Estimates from a network trained on simulations for known or invented materials (not first-principles results).

Formula, Symmetry, System, Functional, Remark, Result
MoO3, R3c, -, ML-HSE06 hybrid DFT, -, electronic permittivity 4.8
amorphous CoFeNi (atomic ratio Co:Fe:Ni = 79:17:4), -, -, ML-r2SCAN meta-GGA, a learned potential made the glass; the modulus is about 15% above a fully relaxed glass's, Young's modulus 158 GPa
BiAsO3, I41md, -, ML-r2SCAN meta-GGA, -, bulk modulus 25 GPa
TaN/GaN(0001), -, -, ML-r2SCAN with HSE06 band edges, this method failed a lab check, electron barrier 0.6 eV
Ce(001) on Ga2O3(010) (β-gallia structure), -, -, ML-r2SCAN+rVV10 with HSE06 band edges, -, electron barrier 0.3 eV
elemental bismuth-II, -, dilute Cr impurity, ML-r2SCAN+rVV10, -, heat of solution from its element 1.3 eV
ZrGa3(112), I4/mmm, -, ML-RPBE, -, adsorption energy of N by RPBE -0.3 eV
Zr15Sc22In3N14, I4/mmm, (103) surface, ML-r2SCAN meta-GGA, -, work function 3.2 eV
AlSb/InxAl1−xSb (x = 0.4375) heterojunction on In0.425Ga0.575As(001), -, -, ML-HSE06+SOC, this method failed a lab check, hole barrier from the first layer into the second -0.3 eV
BaPb(PO4)2, Immm, -, ML-r2SCAN meta-GGA, -, electronic permittivity 3.3
Ba2Ge5N8(100), Pmn21, from the bulk band edges, ML-HSE06 hybrid DFT, -, ionization energy 5.8 eV
Ti8Ga4CN3(01-12), P-3m1, -, ML-r2SCAN meta-GGA, -, surface energy 1.9 J/m2
GdGaS3, P63cm, -, ML-GGA-PBEsol, -, electronic permittivity 6.4
ZrPt3/AlN(0001), -, -, ML-r2SCAN with HSE06 band edges, this method failed a lab check, electron barrier 3.1 eV
Al(111) on a KBr(110) substrate, -, -, ML-r2SCAN+rVV10 with HSE06 band edges, -, electron barrier 2.2 eV
Sr2LaNdCu2N4, P21, -, ML-HSE06 hybrid DFT, 4f levels left out, predicted band gap 1.2 eV
ML ZrNCl/TaSe2 interface, -, -, ML-r2SCAN+rVV10, -, unrelaxed work of separation 0.2 J/m²
ScHfTa2C4(10-14), R3m, -, ML-r2SCAN meta-GGA, -, adsorption energy of H by r2SCAN -0.4 eV
P42/mnm CoGa3(001) on P213 RuSi(110), -, -, ML-r2SCAN+rVV10, this method failed a lab check, work of separation 3.3 J/m²
amorphous TaGeTeSe (atomic ratio Ta:Ge:Te:Se = 11:33:27:29), -, -, an ML model of a learned potential, -, density 5.1 g/cm³
Ra2SrSc2O6, I4/mmm, -, ML-HSEsol, -, predicted band gap 3.9 eV
Hf2Au/c-BN(110), -, -, ML-r2SCAN meta-GGA, -, interface energy 2.4 J/m²
BiB4O6(OH)3, P-1, -, ML-r2SCAN meta-GGA, -, electronic permittivity by r2SCAN 3.0
Mn3Pt4Ga(103), I4/mmm, -, ML-RPBE, -, adsorption energy of CH3 by RPBE 0.7 eV